ML estimates for real and hypothetical materials.

Within ML-r2SCAN+rVV10 with HSE06 band edges, a carbon dopant on a sulfur site in arsenic monosulfide (AsS) in Pbcn, orthorhombic (remark: further charges may be stable) is found to have an acceptor level (0/-1) above Ev of 0.47 eV.

Within ML-r2SCAN, MgCo4B4 in P4_2/nmc, tetragonal is found to have a ΔEf of -0.21 eV atom⁻¹.

amorphous SiO2/HfO2 with a mixed-oxide dipole layer (50% B, 50% Tc) was studied in ML-r2SCAN (remark: a learned potential made the glass; this method failed a lab check; the HfO2 is largely crystalline), where its Vt shift equals -0.251 V.

TlTaO4 in Pnc2, orthorhombic was studied in ML-HSE06, where its clamped-ion dielectric permittivity ε(∞) equals 5.06.

Fm-3m SrCl2(111) on Pmmn Ag3Sn(100) was studied in ML-r2SCAN+rVV10 (remark: this method failed a lab check), where its work of separation W_sep equals 0.41 J m⁻².

Within ML-r2SCAN+rVV10, non-crystalline ZrO2–TiO2–La2O3 (56.4 mol% ZrO2, 37.2 mol% TiO2, 6.4 mol% La2O3) (remark: a learned potential made the glass) is found to have a Young's modulus of 124 GPa.

Within ML-r2SCAN+rVV10, SrMnGeBr6 in P42nm is found to have a predicted bandgap of 2.96 eV.

Within ML-r2SCAN with HSE06 band edges, a LaH2/c-BN(001) Schottky contact (remark: this method failed a lab check) is found to have an n-SBH of 3.20 eV.

Within ML-HSE06, the (0001) surface of MgNi4O5 in P63/mmc (from the bulk band edges) is found to have an ionization potential (IP) of 4.97 eV.

Within ML-r2SCAN, non-crystalline SiO2–Al2O3–La2O3 (80.2 mol% SiO2, 14.4 mol% Al2O3, 5.4 mol% La2O3) (remark: a learned potential made the glass) is found to have a predicted band gap Eg including band-tail states of 4.38 eV.

Within ML-r2SCAN, the La2YHf6Zr3N9(021) surface in C2, monoclinic is found to have a work function of 2.84 eV.

Within ML-r2SCAN, the (011) surface of TiIr3O8 in Immm is found to have a H adsorption energy (r2SCAN) of -1.26 eV.

a bilayer of MoCoTeSe6 was studied in ML-r2SCAN+rVV10 (remark: this method failed a lab check), where its ideal work of separation equals 0.365 J m⁻².

Within ML-r2SCAN, HfW in Pm-3m, cubic is found to have a bulk modulus K of 186 GPa.

Sr2ScGeSb in P21/m was studied in ML-r2SCAN and r2SCAN+rVV10, where its εs equals 19.3.

A dilute B impurity in rhodium (Rh) was studied in ML-r2SCAN, where its enthalpy of dissolution of the solute from its elemental form equals -0.06 eV.